Machine-learning estimates, not calculations

formula & theory & remark & work of separation [J/m²] \\
\hline
Fm-3m Al(111) on Fm-3m Li3Sb(100) & ML-estimated r2SCAN+rVV10 & this method failed a lab check: work of separation & 0.81 \\
NdPt$_2$(111)/HoAuSn(110) stack & ML-estimated r2SCAN+rVV10 & this method failed a lab check: work of separation & 2.73 \\
La(111) on LiYF4(112) (scheelite structure) & ML-estimated r2SCAN+rVV10 & this method failed a lab check: a work of adhesion's change between two substrates & 0.71 \\
copper(100)/praseodymium nitride (100) stack & ML-estimated r2SCAN+rVV10 & this method failed a lab check: work of separation & 1.59 \\
Cr$_3$C(011)/strontium pyroborate (001) stack & ML-estimated r2SCAN+rVV10 & this method failed a lab check: work of separation & 1.97 \\
nickel carbide (10$\bar{1}$4)/aluminum arsenide (110) stack & ML-estimated r2SCAN+rVV10 & this method failed a lab check: work of separation & 2.92 \\
dinickel silicide (100)/lithium chloride (100) stack & ML-estimated r2SCAN+rVV10 & this method failed a lab check: work of separation & 0.88 \\
P-3m1 PtSe2(0001) on Fm-3m PbTe(110) & ML-estimated r2SCAN+rVV10 & this method failed a lab check: work of separation & 0.42 \\
nickel arsenide (10$\bar{1}$0)/indium(110) stack & ML-estimated r2SCAN+rVV10 & - & 1.43 \\
zirconium monotelluride (10$\bar{1}$0)/yttrium oxyfluoride (0001) stack & ML-estimated r2SCAN+rVV10 & this method failed a lab check: work of separation & 0.26 \\
Pt$_2$Te$_3$(0001)/V$_3$Sb(111) stack & ML-estimated r2SCAN+rVV10 & - & 2.3 \\
P42/mnm Ti2N(111) on R-3m KLuS2(10-14) & ML-estimated r2SCAN+rVV10 & this method failed a lab check: work of separation & 1.16 \\